Estimates, from a fitted model

Columns: ML-estimated band gap [eV]; ML-estimated atomic volume [Å³]; ML-estimated bulk modulus [GPa]; ML-estimated total thermal conductivity [W m⁻¹ K⁻¹]
PCu6BrO5 2.49, 13.30, 80, 1.13
Cd4P2F3 1.85, 17.98, 69, 1.67
Cu3Bi3As4S16 1.17, 22.5, 33, 0.98
La2HfBi4Se11 0.64, 27.6, 47, 0.52
Ge0.04Zn0.96Se 2.58, 22.8, 63, 8.0
Ge0.27Pb0.73S 1.38, 25.2, 38, 0.65
Fe0.01Gd1.99CCl2 0.40, 23.0, 41, 3.27
Si2N2O0.75S0.25 5.83, 12.68, 130, 17.4
RbPr0.98Dy0.02Se2 2.88, 32.5, 36, 1.79
Sn0.98Cu0.02O2 3.82, 11.81, 210, 70
LiYbTe2 1.41, 27.6, 39, 1.29
In0.99Ga0.01P 1.39, 25.3, 69, 33.5
Ca2WO5 3.91, 12.93, 110, 2.52
NiH6N2Cl2 3.59, 10.78, 26, 2.19
Cu2GeSe1.9O1.1 1.31, 18.34, 59, 1.05
Sm3ClO4 4.78, 17.15, 100, 3.27
MnAs2Se4 1.12, 24.5, 26, 2.29
O6Pb4Te 2.86, 18.73, 34, 1.03
K2Cd3(B4O7)4 4.51, 10.85, 75, 4.00
Tl4Sn3.7Ge1.3Sb8Se24 1.04, 27.9, 26, 0.50
Ba0.98Fe0.02Ga4Se7 2.69, 26.1, 41, 0.66
cadmium tellurate (CdTeO4) 3.07, 12.72, 120, 6.2
DyHSe 2.12, 16.84, 90, 4.20
Sr0.2Ba0.8B2O4 6.10, 13.27, 44, 2.87
Rb2LiDyCl6 7.09, 27.7, 22, 0.77
SrAu(IO3)5 2.54, 16.04, 32, 1.15
BaSrV2O7 3.12, 15.40, 49, 1.60
Gd3WS6Cl3 2.12, 22.1, 58, 1.07
Zn0.8Cu0.2S 2.85, 19.35, 78, 5.1
rhombohedral Rb4Bi2HgCl12 (R-3m) 2.95, 31.3, 18, 0.326
TlSc(TeO4)2 3.26, 14.47, 73, 2.47
Ar0.6Tb0.4 2.04, 33.3, 16, 4.20